# Output of a DFT surrogate for real and hypothetical materials (not calculations)

Q: What does ML-r2SCAN+U and HSE06 give for Rh2VWO6 in P1?
A: The maximum thickness-shear electromechanical coupling coefficient k² is 7.8 %.